According to ML-r2SCAN meta-GGA, a neutral Se vacancy in AgMn2AlSe4 (I-42m) has a change of the net moment by a vacancy of 0.000 μB.

According to ML-r2SCAN meta-GGA, V_N^{0} in tetragonal BaTiN2 (I-42d) has a change of the net moment by a vacancy of 0.880 μB.

At the ML-r2SCAN meta-GGA level, a neutral O vacancy in MgTiO3 (Pnma) shows a change of the net moment by a vacancy of 0.003 μB.

According to ML-r2SCAN meta-GGA, V_Ge^{0} in tetragonal Ge5Te2S8 (P-4) has a change of the net moment by a vacancy of 0.001 μB.